Estimated by a model fitted to DFT

orthorhombic Si2N2O, nearest-neighbor pair of substitutional N on the O sublattice and Li substituting for Si / ML-estimated HSE06 (remark: shallow levels aren't counted) / -1/-2 ionization level above the VBM 2.85 eV
crystalline InGaZnO4, with Ga and Zn ordered in rows, As_O substitution next to Hf on the In site / ML-HSE06 (remark: shallow levels aren't counted) / thermodynamic +4/+2 level above the valence band 0.87 eV
3C-SiC (F-43m), Cl_C-Sn_Si pair / estimated HSE06 (remark: shallow levels aren't counted) / transition level above valence band (+2/+1) 1.57 eV
monoclinic HfO2 (P21/c), Y_Hf substitutional defect and interstitial O side by side / ML-HSE06 (remark: shallow levels aren't counted) / transition level for +1/0 relative to the VBM 1.2 eV
periclase (MgO), Li on the Mg sublattice with Mn at a site normally held by Mg as its nearest neighbour / ML-predicted HSE06 (remark: shallow levels aren't counted) / ε(+1/0) referenced to the valence band edge 1.92 eV
beta-Si3N4 (P63/m), Be_Si-Zr_Si complex / ML-estimated HSE06 (remark: shallow levels aren't counted) / -1/-2 ionization level above the VBM 1.53 eV
β-Ga2O3 (C2/m), nearest-neighbor pair of a Cl_i interstitial and K at a Ga site / ML-estimated HSE06 (remark: shallow levels aren't counted) / (+1/0) level measured from the valence band maximum 1.15 eV
silicon, nearest-neighbour configuration of Sc on the Si sublattice and a vacancy on the Si sublattice / estimated HSE06 (remark: shallow levels aren't counted) / +1/0 thermodynamic level (from VBM) 0.17 eV